# Estimates from a network trained on simulations for real and hypothetical materials (not calculations)

| Crystal | Theory | Remark | Result |
|---|---|---|---|
| Ga$_{31}$Mg$_{13}$Sb$_{15}$S$_{41}$ glass | ML-DFT-HSE06 | a learned potential made the glass | estimated gap without tail states 2.32 eV |
| amorphous As94Y6 oxide | ML-DFT-HSE06 | a learned potential made the glass | estimated gap with tail states 4.38 eV |
| Ge$_{22}$Sb$_{20}$S$_{58}$ glass | ML-DFT-HSE06 | a learned potential made the glass | estimated gap without tail states 2.41 eV |
| amorphous Si16S57Se27 | ML-r²SCAN+D3 | a learned potential made the glass | estimated gap without tail states 2.26 eV |